# Properties predicted by machine learning for materials that may not exist (not simulated directly)

We ran ML-r2SCAN+rVV10 on the (011) surface of RbNaSb2Se4 (P2/c) and found that its ionization potential is 4.54 eV.
When the (100) surface of Ba4In6Se13 (Iba2) is calculated with ML-GGA-PBEsol, the ionization potential is 5.42 eV.
We ran ML-r²SCAN on a (100)-oriented surface of orthorhombic strontium zirconium oxide (SrZrO3) (Pnnm, No. 58) and found that its ionization potential is 5.94 eV.
When a (11-20)-oriented surface of rhombohedral strontium titanium oxide (SrTiO3) (R3m, No. 160) is calculated with ML-r²SCAN, the ionization potential is 6.37 eV.